La5AlSi2O13 (space group Pm) by ML-r2SCAN → formation energy per atom -3.59 eV atom⁻¹
Si2O3(CN2) (space group R32) by ML-r2SCAN+rVV10 → electron band mass 2.07 m_e
amorphous Sn74Lu26 oxide by ML-r2SCAN+rVV10 (remark: a learned potential made the glass) → mass density 7.28 g/cm³
orthorhombic tritantalum pentanitride, neutral V_N center, at the N-rich extreme by ML-r2SCAN → defect formation energy 2.89 eV